Estimates from a network trained on simulations for known or invented materials:

Compound, Space group, Case, Theory, Remark, Result
Sc2Al6GaC3N3O3, "Pmmm, #47", -, ML-r2SCAN meta-GGA, -, effective mass of holes 0.50 m_e
amorphous SiO2/HfO2 with an oxide layer of 75% Sr and 25% Hg, -, -, ML-r2SCAN meta-GGA, a learned potential made the glass; this method failed a lab check; the HfO2 is largely crystalline, Vth shift -1.199 V
"IrZr–amorphous alumina interface, with 7 interfacial O atoms per nm²", -, -, ML-r2SCAN meta-GGA, a learned potential made the glass; this method failed a lab check, "effective gate work function φm,eff 4.18 eV"
amorphous Sb18Si15Se67, -, -, an ML model of a learned potential, -, mass density 4.19 g cm⁻³
Sc5Ru4Zn, "P4/mmm, #123", -, ML-r2SCAN meta-GGA, -, predicted energy gap 0.00 eV
Lu2SiO5, "Pmc2_1, #26", -, ML-r2SCAN meta-GGA, -, effective mass of electrons 0.47 m_e
Ti(SeO4)(OH)2, "Pnma, #62", -, ML-HSE06 hybrid DFT, -, predicted energy gap 4.66 eV
Cu2AlSe2S, "C2/m, #12", -, ML-HSE06 hybrid DFT, -, predicted energy gap 0.00 eV
GaTi–amorphous hafnium oxide interface, -, -, ML-r2SCAN meta-GGA, a learned potential made the glass; this method failed a lab check, "effective gate work function φm,eff 3.78 eV"
SrCuSF, "P4/nmm, #129", O_F, ML-r2SCAN with HSE06 band edges, further charges may be stable, (1-/0) CTL above the VBM 0.14 eV
"niobium dihydride/silicon(100) interface, with Bi segregation", -, -, ML-r2SCAN meta-GGA, -, interfacial energy 1.26 J/m²
BiSb3O9, P21/m, W on Bi's site, ML-HSE06 hybrid DFT, further charges may be stable, (0/1+) CTL above the VBM 2.90 eV